- a-Al0.61Ta0.15Si0.13Ti0.11O1.77: ML-DFT (r2SCAN) (remark: a learned potential made the glass) static relative permittivity εr 10.3
- P41212 SiO2(001) on I4/mmm Sr4As2O(001): ML-r²SCAN+rVV10 with HSE06 band edges valence-band offset (SiO2 minus Sr4As2O) -4.79 eV
- Ca5N3H (P63/mcm): ML-r²SCAN+rVV10 predicted band gap 1.47 eV
- amorphous silicon yttrium tantalum oxynitride (Y/(Si+Y+Ta) = 0.41, Ta/(Si+Y+Ta) = 0.14, N/(N+O) = 0.1): an ML model of a learned potential density 4.52 g/cm^3